Machine-learning estimates, not calculations

Within surrogate r²SCAN+rVV10, a hexagonal PtSn(10-11)/tetragonal Sr2TiO4(001) stack (remark: this method failed a lab check: work of separation) is found to have a work of separation W_sep of 1.15 J/m².

an α-V2C(110)/SiO2(001) (P41212) stack was studied in surrogate r²SCAN+rVV10 (remark: this method failed a lab check: work of separation), where its work of separation W_sep equals 3.09 J/m².

Pna21 MgGeN2(010) on Pnma SrCO3(100) was studied in surrogate r²SCAN+rVV10, where its work of separation W_sep equals 0.84 J/m².

a β′-TaRu(110)/tetragonal Ba2ZnN2(101) stack was studied in surrogate r²SCAN+rVV10 (remark: this method failed a lab check: work of separation), where its work of separation W_sep equals 2.26 J/m².

a rhombohedral RbTbSe2(10-11)/hexagonal GaN(10-10) stack was studied in surrogate r²SCAN+rVV10, where its work of separation W_sep equals 0.6 J/m².

a trigonal Te(10-10)/orthorhombic Al2TiO5(010) stack was studied in surrogate r²SCAN+rVV10, where its work of separation W_sep equals 0.31 J/m².

a fcc Al(100)/cubic K2Se(110) stack was studied in surrogate r²SCAN+rVV10 (remark: this method failed a lab check: work of separation), where its work of separation W_sep equals 0.56 J/m².

Within surrogate r²SCAN+rVV10, a cubic RbBr(100)/orthorhombic Ag2BaSnS4(001) stack is found to have a work of separation W_sep of 0.27 J/m².

a bcc K(100)/WC-type ZrTe(11-20) stack was studied in surrogate r²SCAN+rVV10, where its work of separation W_sep equals 0.61 J/m².

Within surrogate r²SCAN+rVV10, a bcc Li(100)/tetragonal Ba4As2O(001) stack (remark: this method failed a lab check: work of separation) is found to have a work of separation W_sep of 0.66 J/m².

a Cu3Au-type PaIr3(100)/tetragonal La2O2Te(102) stack was studied in surrogate r²SCAN+rVV10 (remark: this method failed a lab check: work of separation), where its work of separation W_sep equals 1.63 J/m².

Within surrogate r²SCAN+rVV10, P3221 SiO2(01-11) on P-4m2 AlGaAs2(112) [zincblende (110)] is found to have a work of separation W_sep of 1.11 J/m².

P6/mmm ZrB2(10-11) on I4/mcm Pt3Ge(112) was studied in surrogate r²SCAN+rVV10, where its work of separation W_sep equals 4.09 J/m².

a tetragonal Zr5Te4(110)/orthorhombic CuSbS2(001) stack was studied in surrogate r²SCAN+rVV10 (remark: this method failed a lab check: work of separation), where its work of separation W_sep equals 0.79 J/m².

a hexagonal Cr2AlC(0001)/bcc Na(100) stack was studied in surrogate r²SCAN+rVV10, where its work of separation W_sep equals 1.26 J/m².

Within surrogate r²SCAN+rVV10, an orthorhombic Cu2SnTe3(010)/MAX-phase Ti2AlN(10-10) stack is found to have a work of separation W_sep of 1.32 J/m².

Within surrogate r²SCAN+rVV10, a γ′-Cu3Al(100)/MAX-phase Ti2AlN(0001) stack is found to have a work of separation W_sep of 4.3 J/m².

Within surrogate r²SCAN+rVV10, a hexagonal SrAgP(10-12)/cubic KCl(100) stack is found to have a work of separation W_sep of 0.46 J/m².

a rhombohedral NaInS2(10-11)/trigonal CaCd2As2(0001) stack was studied in surrogate r²SCAN+rVV10, where its work of separation W_sep equals 0.55 J/m².

a rhombohedral SnSb2Te4(0001)/hexagonal CdSe(0001)B stack was studied in surrogate r²SCAN+rVV10, where its work of separation W_sep equals 0.35 J/m².

Within surrogate r²SCAN+rVV10, Fm-3m BaF2(111) on Pmn21 Cu3PSe4(010) is found to have a work of separation W_sep of 0.28 J/m².

Within surrogate r²SCAN+rVV10, an orthorhombic Co2Si(100)/tetragonal NbTe4(110) stack is found to have a work of separation W_sep of 2.28 J/m².

Within surrogate r²SCAN+rVV10, P6/mmm VB2(10-11) on Fm-3m Pb(111) is found to have a work of separation W_sep of 1.45 J/m².

Within surrogate r²SCAN+rVV10, a tetragonal CoGa3(100)/orthorhombic MoP2(010) stack is found to have a work of separation W_sep of 1.72 J/m².

Within surrogate r²SCAN+rVV10, a hexagonal Ti5Si3(10-10)/cubic PbSe(100) stack (remark: this method failed a lab check: work of separation) is found to have a work of separation W_sep of 2.37 J/m².

a cubic YB6(110)/hexagonal Pt2Si3(10-10) stack was studied in surrogate r²SCAN+rVV10, where its work of separation W_sep equals 2.24 J/m².

I222 Ag2BaSnS4(010) on P-31m CaSb2O6(10-11) was studied in surrogate r²SCAN+rVV10, where its work of separation W_sep equals 0.57 J/m².

Within surrogate r²SCAN+rVV10, a fcc Al(110)/cubic Si(100) stack (remark: this method failed a lab check: work of separation) is found to have a work of separation W_sep of 1.92 J/m².

Im-3m V(100) on P4/mbm Ta3B2(110) was studied in surrogate r²SCAN+rVV10, where its work of separation W_sep equals 5.32 J/m².

a C15 NdMg2(110)/cubic CoO(100) stack was studied in surrogate r²SCAN+rVV10 (remark: this method failed a lab check: work of separation), where its work of separation W_sep equals 1.66 J/m².

a cubic MgS(100)/monoclinic V2Se9(110) stack was studied in surrogate r²SCAN+rVV10, where its work of separation W_sep equals 0.23 J/m².

Pm-3m TmMg(110) on I-42m Cu2WS4(001) was studied in surrogate r²SCAN+rVV10 (remark: this method failed a lab check: work of separation), where its work of separation W_sep equals 1.52 J/m².